Estimates, from a fitted model

Columns: ML-estimated bulk modulus [GPa]; ML-estimated formation enthalpy [eV/at.]; ML-estimated highest zone-centre phonon frequency [cm⁻¹]
LaAl₃(BO₃)₄ is 180, -3.19, 1400
fluorine is 4.0, -0.22, 1100
Zr-Ca-Bi compound ZrCa₂Bi₂ is 50, -0.80, 230
palladium cobalt zinc oxide PdCo₀.₉₇Zn₀.₀₃O₂ is 230, -1.06, 730
NiAs₂Se₄ is 31, -0.23, 290
iodine trifluoride is 13, -1.33, 600
Mn2PtO4 is 160, -1.54, 640
Al2Ge0.935O4.82F1.18H0.408 is 150, -2.94, 1300
vanadium silicide VSi is 180, -0.52, 490
hafnium niobium silicide Hf₀.₉₁Nb₀.₀₉Si₂ is 150, -0.62, 430
HfGe₀.₉Ti₀.₁O₄ is 220, -2.97, 820
copper silver fluoride CuAg₂F₄ is 58, -1.43, 500
AsHoSe is 90, -1.57, 230
europium niobium holmium oxide Eu₂NbHoO₆ [No. 14] is 130, -3.46, 710
YAsCo is 110, -0.97, 260
sodium germanide Na₁₅Ge₄ is 18, -0.18, 200
Al₂.₀₁SiO₅.₆F₀.₄H₀.₄₃ is 170, -3.21, 1600
manganese iron oxide Mn₀.₈₅Fe₀.₁₅O is 140, -1.93, 460
Zr5Pt2 is 130, -0.75, 220
TeRh2 is 160, -0.24, 250
NdMnAsO₀.₉F₀.₁ is 75, -2.06, 420
Ge₂CS is 39, 0.01, 880
Al-Co-W-Nb compound Al₀.₈Co₆.₃₂W₀.₄₄Nb₀.₄₄ is 210, -0.12, 350
MgN is 110, -0.69, 880